Values estimated by a neural network (not first-principles results)

ML-DFT-r2SCAN predicts that a-(SiO2)0.77(MgO)0.23 (remark: a learned potential made the glass) has a predicted E_gap (incl. tail states) of 4.49 eV.
ML-DFT-r2SCAN predicts that a-Al0.53Ge0.47O1.219N0.344 (remark: a learned potential made the glass) has a predicted E_gap (incl. tail states) of 2.99 eV.
ML-r²SCAN+D3 gives a-As12S88 (at.%) (remark: a learned potential made the glass) a predicted band gap E_g excluding band-tail states of 2.36 eV.
ML-DFT-HSE06 predicts that a-Ge47Te53 (at.%) (remark: a learned potential made the glass) has a predicted band gap E_g excluding band-tail states of 1.21 eV.
ML-DFT-r2SCAN gives a-La0.52Si0.48O0.87N0.58 (remark: a learned potential made the glass) a predicted E_gap (incl. tail states) of 3.01 eV.
ML-r²SCAN+D3 gives a-Ge19Si10Te65S6 (at.%) (remark: a learned potential made the glass) a predicted band gap E_g excluding band-tail states of 1.06 eV.
ML-DFT-HSE06 predicts that a-Ga13Sb11Te23Se53 (at.%) (remark: a learned potential made the glass) has a predicted band gap E_g excluding band-tail states of 1.47 eV.
ML-DFT-r2SCAN gives amorphous La30Y25Si25Al20 oxide (remark: a learned potential made the glass) a predicted E_gap (incl. tail states) of 4.39 eV.
ML-DFT-r2SCAN predicts that amorphous Ti67Si29La4 oxynitride with 40% N (remark: a learned potential made the glass) has a predicted E_gap (incl. tail states) of 1.98 eV.
ML-DFT-HSE06 gives amorphous As57Sc43 oxide (remark: a learned potential made the glass) a predicted E_gap (incl. tail states) of 4.84 eV.
ML-DFT-HSE06 predicts that a-Ga18Ge18Te49Se15 (at.%) (remark: a learned potential made the glass) has a predicted band gap E_g excluding band-tail states of 1.49 eV.
ML-r²SCAN+D3 gives a-Ge29As14Se36S21 (at.%) (remark: a learned potential made the glass) a predicted band gap E_g excluding band-tail states of 1.71 eV.
ML-DFT-HSE06 gives a-Ge23As10Se67 (at.%) (remark: a learned potential made the glass) a predicted band gap E_g excluding band-tail states of 2.34 eV.
ML-DFT-r2SCAN predicts that amorphous Al80Ru20 oxynitride with 32% N (remark: a learned potential made the glass) has a predicted E_gap (incl. tail states) of 2.19 eV.
ML-DFT-r2SCAN predicts that a-(Al2O3)0.835(MgO)0.165 (remark: a learned potential made the glass) has a predicted E_gap (incl. tail states) of 4.01 eV.
ML-DFT-HSE06 gives a-Si16Se47S37 (at.%) (remark: a learned potential made the glass) a predicted band gap E_g excluding band-tail states of 2.75 eV.
ML-DFT-r2SCAN gives amorphous Al73Mg27 oxide (remark: a learned potential made the glass) a predicted E_gap (incl. tail states) of 3.86 eV.
ML-r²SCAN+D3 predicts that amorphous As21Ge15S64 (remark: a learned potential made the glass) has a predicted band gap E_g excluding band-tail states of 2.33 eV.
ML-DFT-HSE06 gives a-(SiO2)0.82(MgO)0.18 (remark: a learned potential made the glass) a predicted E_gap (incl. tail states) of 5.70 eV.
ML-DFT-r2SCAN predicts that amorphous Al₀.₄₆La₀.₃₉Si₀.₁₁Sr₀.₀₄O₁.₅₃ (remark: a learned potential made the glass) has a predicted E_gap (incl. tail states) of 4.20 eV.
ML-r²SCAN+D3 gives amorphous Si39Ge12Se38Ga11 (remark: a learned potential made the glass) a predicted band gap E_g excluding band-tail states of 1.64 eV.
ML-DFT-HSE06 gives a-Ga18As29Te14Se39 (at.%) (remark: a learned potential made the glass) a predicted band gap E_g excluding band-tail states of 1.84 eV.
ML-DFT-r2SCAN predicts that amorphous Si74Sc14Al9Ta3 oxide (remark: a learned potential made the glass) has a predicted E_gap (incl. tail states) of 4.40 eV.
ML-r²SCAN+D3 gives a-Ge23Sb14Te7Se56 (at.%) (remark: a learned potential made the glass) a predicted band gap E_g excluding band-tail states of 1.56 eV.
ML-DFT-r2SCAN gives amorphous Al56As23Mg11Ta10 oxide (remark: a learned potential made the glass) a predicted E_gap (incl. tail states) of 3.81 eV.
ML-DFT-HSE06 predicts that a-(Y2O3)0.431(Al2O3)0.195(SiO2)0.374 (remark: a learned potential made the glass) has a predicted E_gap (incl. tail states) of 5.42 eV.
ML-DFT-HSE06 gives a-Ge24Si17Te24Se35 (at.%) (remark: a learned potential made the glass) a predicted band gap E_g excluding band-tail states of 1.87 eV.
ML-DFT-HSE06 predicts that amorphous Ge44Ti37Sc19 oxide (remark: a learned potential made the glass) has a predicted E_gap (incl. tail states) of 4.44 eV.
ML-DFT-HSE06 gives a-(Ta2O5)0.63(La2O3)0.37 (remark: a learned potential made the glass) a predicted E_gap (incl. tail states) of 4.91 eV.
ML-DFT-HSE06 predicts that amorphous Al66Ta26Ge8 oxide (remark: a learned potential made the glass) has a predicted E_gap (incl. tail states) of 5.04 eV.
ML-r²SCAN+D3 gives a-Ge6As11Sb55S28 (at.%) (remark: a learned potential made the glass) a predicted band gap E_g excluding band-tail states of 1.13 eV.
ML-DFT-r2SCAN gives a-Bi0.53Y0.31Al0.16O0.896N0.403 (remark: a learned potential made the glass) a predicted E_gap (incl. tail states) of 2.16 eV.